# Properties predicted by machine learning for possibly hypothetical materials (not calculations)

At the ML-r2SCAN meta-GGA level, the In impurity in Al at T = 850 K shows a segregation free energy at grain boundaries (ΔF_seg) of -0.49 eV.

According to ML-r2SCAN meta-GGA, the Br impurity in Ir at T = 800 K has a segregation free energy at grain boundaries (ΔF_seg) of -1.74 eV.

According to ML-r2SCAN meta-GGA, the Ca impurity in Al at T = 450 K has a segregation free energy at grain boundaries (ΔF_seg) of -1.12 eV.

According to ML-r2SCAN meta-GGA, the S impurity in Cu at T = 700 K has a segregation free energy at grain boundaries (ΔF_seg) of -0.96 eV.

According to ML-r2SCAN meta-GGA, the Al impurity in Pt at T = 400 K has a segregation free energy at grain boundaries (ΔF_seg) of -0.05 eV.

At the ML-r2SCAN meta-GGA level, chlorine in hexagonal close-packed cobalt at 650 K shows a segregation free energy at grain boundaries (ΔF_seg) of -1.11 eV.

According to ML-r2SCAN meta-GGA, Y in Ag at 400 K has a segregation free energy at grain boundaries (ΔF_seg) of -0.48 eV.

According to ML-r2SCAN meta-GGA, the Fe impurity in Al at T = 400 K has a segregation free energy at grain boundaries (ΔF_seg) of -0.36 eV.

At the ML-r2SCAN meta-GGA level, the C impurity in Ir at T = 650 K shows a segregation free energy at grain boundaries (ΔF_seg) of -1.20 eV.

At the ML-r2SCAN meta-GGA level, F in Ta at 500 K shows a segregation free energy at grain boundaries (ΔF_seg) of -1.46 eV.

At the ML-r2SCAN meta-GGA level, the Mn impurity in Cu at T = 800 K shows a segregation free energy at grain boundaries (ΔF_seg) of -0.23 eV.

At the ML-r2SCAN meta-GGA level, the Pt impurity in Rh at T = 700 K shows a segregation free energy at grain boundaries (ΔF_seg) of -0.22 eV.